Estimates, from a fitted model

For each compound: ML-estimated energy gap [electron-volts]; ML-estimated hardness [gigapascals]; ML-estimated enthalpy of formation from the elements [eV/atom]; ML-estimated dielectric constant ε_∞; ML-estimated Debye temperature [kelvin]
Ag0.94Li0.06H 2.12 1.69 0.17 6.6 230
In0.9Ga0.1N 1.12 8.3 -0.14 6.7 400
TlSbSeS 1.28 0.355 -0.33 10.8 150
Bi0.03Sc0.97CuCa0.01O2 3.81 5.7 -2.63 4.97 440
In0.5Ga0.63As0.37P0.5 1.24 5.2 -0.36 10.9 300
Cs6I4S 3.83 0.411 -1.63 3.12 110
Ag4PbSe3 0.61 0.64 -0.21 12.7 150
Hg3PS4Br 2.58 1.00 -0.35 6.4 160
Fe2W0.6Mo2.4O8 0.94 6.7 -1.88 6.0 430
Ba3HgSe4 2.18 1.33 -1.80 6.0 180
ClGd2LaO4 5.19 4.59 -3.66 4.08 330
In2SiAg2Te6 1.16 1.80 -0.28 9.0 160
DyGaTe3 0.79 2.08 -1.01 9.1 170
CsSb1.96Bi0.04S4 1.93 0.70 -0.60 6.9 170
KNd1.6Pr0.4CuS4 1.85 2.67 -1.86 5.7 270
Na1.92C0.08O 2.88 2.05 -1.46 2.57 450